{"compound": "W78N22 glass", "method": "ML-r²SCAN", "remark": "a learned potential made the glass", "energy of formation [eV atom⁻¹]": 0.20}
{"compound": "non-crystalline W48Ir33Pt19", "method": "ML-r²SCAN", "remark": "a learned potential made the glass", "energy of formation [eV atom⁻¹]": 0.04}
{"compound": "non-crystalline Cu64P29Ta7", "method": "ML-r²SCAN", "remark": "a learned potential made the glass", "energy of formation [eV atom⁻¹]": -0.04}
{"compound": "amorphous C24B24N38Si14 at 2.586 g/cm³", "method": "ML-r2SCAN+rVV10", "remark": "a learned potential made the glass", "energy of formation [eV atom⁻¹]": -0.50}
{"compound": "Ge34Ag12Se38Te16 glass", "method": "ML-r2SCAN+rVV10", "remark": "a learned potential made the glass", "energy of formation [eV atom⁻¹]": -0.08}
{"compound": "amorphous Fe69Ca19La12 oxynitride with 57% N", "method": "ML-r2SCAN+rVV10", "remark": "a learned potential made the glass", "energy of formation [eV atom⁻¹]": -1.28}
{"compound": "34.2Al2O3-28.2WO3-25.5HfO2-12.1ZrO2 glass (mol%)", "method": "ML-r2SCAN+rVV10", "remark": "a learned potential made the glass", "energy of formation [eV atom⁻¹]": -3.06}
{"compound": "92Lu2O3-8Y2O3 glass (mol%)", "method": "ML-r2SCAN+rVV10", "remark": "a learned potential made the glass", "energy of formation [eV atom⁻¹]": -3.69}
{"compound": "P0.8Si0.2O1.126N0.849 glass", "method": "ML-r2SCAN+rVV10", "remark": "a learned potential made the glass", "energy of formation [eV atom⁻¹]": -1.68}
{"compound": "non-crystalline Fe21Co35Cr28Nb16", "method": "ML-r²SCAN", "remark": "a learned potential made the glass", "energy of formation [eV atom⁻¹]": 0.22}
{"compound": "47GeO2-43HfO2-10SiO2 glass (mol%)", "method": "ML-r2SCAN+rVV10", "remark": "a learned potential made the glass", "energy of formation [eV atom⁻¹]": -2.66}
{"compound": "Nb46Si16N12Cl26 glass (mass density 2.920 g cm⁻³)", "method": "ML-r2SCAN+rVV10", "remark": "a learned potential made the glass", "energy of formation [eV atom⁻¹]": -0.53}
{"compound": "84.2TiO2-9.3Nb2O5-6.6PbO glass (mol%)", "method": "ML-r2SCAN+rVV10", "remark": "a learned potential made the glass", "energy of formation [eV atom⁻¹]": -3.14}
{"compound": "a-Si0.6Ca0.32Y0.08O1.45N0.13", "method": "ML-r2SCAN+rVV10", "remark": "a learned potential made the glass", "energy of formation [eV atom⁻¹]": -3.04}
{"compound": "S27Sb22Se32Te19 glass", "method": "ML-r2SCAN+rVV10", "remark": "a learned potential made the glass", "energy of formation [eV atom⁻¹]": -0.05}
{"compound": "non-crystalline Fe70W17B13", "method": "ML-r²SCAN", "remark": "a learned potential made the glass", "energy of formation [eV atom⁻¹]": 0.18}
{"compound": "43.3La2O3-31.7Nb2O5-17.3Y2O3-7.7HfO2 glass (mol%)", "method": "ML-r2SCAN+rVV10", "remark": "a learned potential made the glass", "energy of formation [eV atom⁻¹]": -3.51}
{"compound": "As31Ge28Te41 glass", "method": "ML-r2SCAN+rVV10", "remark": "a learned potential made the glass", "energy of formation [eV atom⁻¹]": 0.08}
{"compound": "Ge29As6Te65 glass", "method": "ML-r2SCAN+rVV10", "remark": "a learned potential made the glass", "energy of formation [eV atom⁻¹]": 0.07}
{"compound": "amorphous Si72Al16Sn6Ga6 oxide", "method": "ML-r2SCAN+rVV10", "remark": "a learned potential made the glass", "energy of formation [eV atom⁻¹]": -2.83}
{"compound": "66.7SiO2-24B2O3-9.3La2O3 glass (mol%)", "method": "ML-r2SCAN+rVV10", "remark": "a learned potential made the glass", "energy of formation [eV atom⁻¹]": -2.94}
{"compound": "72.9TiO2-22.9BaO-4.2Nb2O5 glass (mol%)", "method": "ML-r2SCAN+rVV10", "remark": "a learned potential made the glass", "energy of formation [eV atom⁻¹]": -3.34}
{"compound": "amorphous Si53Al31Ca16 oxynitride with 23% N", "method": "ML-r2SCAN+rVV10", "remark": "a learned potential made the glass", "energy of formation [eV atom⁻¹]": -2.65}
{"compound": "Ge28Si11Te61 glass", "method": "ML-r2SCAN+rVV10", "remark": "a learned potential made the glass", "energy of formation [eV atom⁻¹]": 0.05}
{"compound": "amorphous Si53N20P17H10 at 2.811 g/cm³", "method": "ML-r2SCAN+rVV10", "remark": "a learned potential made the glass", "energy of formation [eV atom⁻¹]": -0.17}
{"compound": "C79Mo21 glass (mass density 3.081 g cm⁻³)", "method": "ML-r2SCAN+rVV10", "remark": "a learned potential made the glass", "energy of formation [eV atom⁻¹]": 0.54}
{"compound": "52.4La2O3-38.7SiO2-8.9Sc2O3 glass (mol%)", "method": "ML-r2SCAN+rVV10", "remark": "a learned potential made the glass", "energy of formation [eV atom⁻¹]": -3.61}
{"compound": "amorphous Ge31Si30P25B14 oxide", "method": "ML-r2SCAN+rVV10", "remark": "a learned potential made the glass", "energy of formation [eV atom⁻¹]": -2.32}
{"compound": "Ge18Te77Se5 glass", "method": "ML-r2SCAN+rVV10", "remark": "a learned potential made the glass", "energy of formation [eV atom⁻¹]": 0.07}
{"compound": "amorphous In57Y23Ti20", "method": "ML-r²SCAN", "remark": "a learned potential made the glass", "energy of formation [eV atom⁻¹]": -0.13}
{"compound": "La0.69Mg0.31O1.099N0.164 glass", "method": "ML-r2SCAN+rVV10", "remark": "a learned potential made the glass", "energy of formation [eV atom⁻¹]": -3.08}
{"compound": "Ge40Sb35Se25 glass", "method": "ML-r2SCAN+rVV10", "remark": "a learned potential made the glass", "energy of formation [eV atom⁻¹]": 0.03}